Calculated results with some random noise added

compound	symmetry	case	theory	remark	result
monoclinic ZrO$_{2}$	-	La substitutional on Zr adjacent to a Sc substitutional on Zr	approximate HSE06	the host may rearrange around La_Zr–Sc_Zr(0)	binding energy E$_{b}$ for (La$_{\mathrm{Zr}}$-Sc$_{\mathrm{Zr}}$)$^{0}$ formed from La$_{\mathrm{Zr}}^{0}$ + Sc$_{\mathrm{Zr}}^{0}$ (positive means attraction) 1.4 eV
GaN	-	As substitutional on N adjacent to a Mg substitutional on Ga	approximate HSE06	As_N–Mg_Ga can rearrange into a lower defect	binding energy E$_{b}$ for neutral defects (positive means attraction) 1.01 eV
tetragonal SrTiO3	I4/mcm	Na on Sr's site next to a vacancy of Sr	approximate HSE06	sensitive to the host's soft mode; the perfect host can distort, which the reference lacks; the host may rearrange around Na_Sr–v_Sr(0)	(0/3-) transition level above the valence band 1.06 eV
ordered ferroelectric HfZrO$_{4}$	-	interstitial H diffusion, charge state -1	approximate r2SCAN	-	migration energy (E$_{m}$) parallel to [0 0 1] 0.8 eV
zinc-blende ZnS	-	diffusion of Zn-site Na via Zn vacancies, charge state -3	approximate r2SCAN	The guest and the vacancy have formal charges of one sign, so they may repel, and be kept together only by the definition; In r2SCAN a form with the empty site further from the guest, or the host further rearranged, lies up to 0.3 eV below the lowest compact form; The r2SCAN search in 216 sites also met a path whose top is at only about 0.9 eV	barrier to long-range migration in three dimensions 0.81 eV
AlN	-	Zn substitutional on Al adjacent to a missing N atom	approximate HSE06	-	(2+/+) double donor level above the valence band 1.25 eV
ZnO	-	Al substitutional on Zn adjacent to the H interstitial	approximate HSE06	-	binding energy E$_{b}$ for n-type limit, E$_{F}$ = E$_{c}$ (positive means attraction) -0.55 eV
Si	-	B at a substitutional site adjacent to the Cr interstitial	approximate HSE06	-	binding energy E$_{b}$ for neutral defects (positive means attraction) 1.17 eV
2H-WSe$_{2}$	-	Nb substitutional on W adjacent to a missing Se atom	approximate HSE06	-	binding energy E$_{b}$ for neutral defects (positive means attraction) -0.11 eV
MgO	-	missing O atom adjacent to a missing O atom	approximate HSE06	-	(2+/+) double donor level above the valence band 3.17 eV
ferroelectric orthorhombic HfO$_{2}$	-	Si substitutional on Hf adjacent to a Sr substitutional on Hf	approximate HSE06	-	binding energy E$_{b}$ for (Si$_{\mathrm{Hf}}$-Sr$_{\mathrm{Hf}}$)$^{2-}$ formed from Si$_{\mathrm{Hf}}^{0}$ + Sr$_{\mathrm{Hf}}^{2-}$ (positive means attraction) 0.92 eV
InGaZnO$_{4}$	P2/m	H interstitial adjacent to an O self-interstitial, compositionally ordered alloy	approximate HSE06	-	(2+/+) double donor level above the valence band 0.82 eV